Estimates, from a fitted model

Columns: ML-estimated formation enthalpy [eV/atom]; ML-estimated thermal conductivity [W/(m K)]; ML-estimated highest phonon frequency ω_max [cm⁻¹]
Sm3Fe5O12 (samarium iron oxide): -2.56, 4.8, 718
MoRbSe4Yb: -1.24, 1.0, 296
CoPb: 0.14, 12, 217
Sr3N2 (strontium nitride): -0.70, 2.4, 426
Sc3Au: -0.51, 3.7, 248
FeBi: 0.14, 7.4, 199
Cu2Hg2O4: -0.61, 4.4, 631
intermetallic EuTi5: -0.01, 7.5, 255
Ga3Ru2Br15: -0.80, 0.8, 314
AgHF2: -1.38, 1.1, 1535
Nb3O (niobium oxide) [Pm-3n]: -1.08, 18, 487
intermetallic Ti2BeAg: -0.07, 20, 472
Zr2MnN3 (zirconium manganese nitride): -1.46, 12, 607
Fe(HO)3 [P63/m]: -1.26, 4.6, 3346
intermetallic AgSn2: -0.02, 25, 135
ZnH2 (zinc hydride) [P42/mnm]: 0.04, 5.3, 1821
SrH2O2: -2.01, 8, 3942
CBr3: 0.00, 1.5, 925
F11FeRb4Ti: -3.19, 1.4, 587
CoBiS3 (cobalt bismuth sulfide) [P21/c]: -0.40, 1.6, 373
CdF (cadmium fluoride): -1.77, 4.6, 284
SiB2H2O6: -2.36, 4.1, 2715
AgO2 (silver oxide): 0.08, 14, 725
intermetallic CoMg5: -0.01, 24, 320